Estimated by a model fitted to DFT

Ni₃Si(110) (Pm3̄m)/CuAu(001) (P4/mmm)
functional: ML-predicted r²SCAN+rVV10
work of separation: 4.07 J m⁻²

ZnTiO₃(101̄4) with a Ni(001) overlayer
functional: ML-predicted r²SCAN+rVV10
remark: this method failed a lab check: a work of adhesion's change between two substrates
work of separation: 1.81 J m⁻²

P42/mnm RuO2(110) on I41/amd BaCu2O2(001)
functional: ML-predicted r²SCAN+rVV10
remark: this method failed a lab check: work of separation
work of separation: 1.41 J m⁻²

Nb₃Au(111) (Pm3̄n)/LaGa₂(0001) (P6/mmm)
functional: ML-predicted r²SCAN+rVV10
work of separation: 3.93 J m⁻²

Pm-3n Mo3Ga(111) on C2/m NbAs2(10-1)
functional: ML-predicted r²SCAN+rVV10
work of separation: 3.04 J m⁻²

NiSi₃P₄(100) (I4̄2m)/CaTe(100) (Fm3̄m)
functional: ML-predicted r²SCAN+rVV10
work of separation: 0.37 J m⁻²

La₂O₃(0001) (P3̄m1)/CaMoO₄(001) (I4₁/a)
functional: ML-predicted r²SCAN+rVV10
work of separation: 0.95 J m⁻²

Cu₃Au(100) (Pm3̄m)/TbZn(110) (Pm3̄m)
functional: ML-predicted r²SCAN+rVV10
work of separation: 2.88 J m⁻²

P-3m1 La2O2Se(0001) on Fm-3m Na2Se(111)
functional: ML-predicted r²SCAN+rVV10
work of separation: 0.38 J m⁻²

Bi₂Ir₂O₇(111) (Fd3̄m)/RbNdSe₂(0001) (R3̄m)
functional: ML-predicted r²SCAN+rVV10
remark: this method failed a lab check: work of separation
work of separation: 0.59 J m⁻²

Cu₂SnS₃(010) (Cc)/Gd₃NbO₇(100) (Cmcm)
functional: ML-predicted r²SCAN+rVV10
work of separation: 1.69 J m⁻²

Fm-3m Ar(110) on R-3c LaAlO3(0001)
functional: ML-predicted r²SCAN+rVV10
work of separation: 0.16 J m⁻²